Bi8Rh3Pt2 [Cmmm] / ML-r2SCAN / rms Fermi velocity 5.45 ×10⁵ m/s
Mg6In5Au [Cmmm] / ML-r2SCAN / rms Fermi velocity 12.8 ×10⁵ m/s